crystal  symmetry  case  functional  remark  result
amorphous ITZO (Zn:In:Sn = 82:12:6)  -  -  ML-DFT (r2SCAN)  a learned potential made the glass  static relative permittivity ε_r 13
MgSnMoO6  P42nm, no. 102  -  ML-PBEsol+U  -  static k value 28
barium in molybdenum at 600 K  -  -  ML-DFT (r2SCAN)  -  grain-boundary segregation free energy ΔG_seg -2.5 eV
orthorhombic BaMgF4 (010)/orthorhombic Ca2Ge (100) junction, coincidence cell 2  -  -  ML-r2SCAN+rVV10 with HSE06 band edges  -  valence-band edge of BaMgF4 above that of Ca2Ge -7.2 eV
In0.5Al0.5P/GaAs0.1875P0.8125 on GaAs(001)  -  -  ML-HSE06 with spin–orbit coupling  this method failed a lab check  conduction-band edge of GaAs0.1875P0.8125 above that of In0.5Al0.5P 0.0 eV
crystalline HfTiN2 on amorphous ZrO2  -  -  ML-DFT (r2SCAN)  a learned potential made the glass  W_sep (unrelaxed) 2.6 J/m2
Mg16HfSn15P32(211) surface  I-4, no. 82  from the bulk band edges  ML-DFT (r2SCAN)  -  VBM depth below vacuum 5.5 eV
K7NaGa28  P-3m1, no. 164  -  ML-DFT (r2SCAN)  -  plasma energy 2.2 eV
amorphous AlLaON (28.9 at.% Al, 14.2 at.% La, 40.9 at.% O and 15.9 at.% N)  -  -  ML-DFT (r2SCAN)  a learned potential made the glass  formation energy -2.7 eV/atom
Ra2Cd4Tc3Ag3F18  I4/mmm, no. 139  -  ML-DFT (r2SCAN)  -  formation energy -2.3 eV/atom
YCu2/Si (001) contact, with interfacial Pt  -  -  ML-r2SCAN with HSE06 band edges  this method failed a lab check  φ_Bn 0.3 eV
HfTiNiRh  F-43m, no. 216  -  ML-DFT (r2SCAN)  -  plasma energy 4.8 eV